monoclinic SrAu$_2$(SeO$_4$)$_4$ [C2/m] / ML-r2SCAN / effective mass (holes): 6.3 m0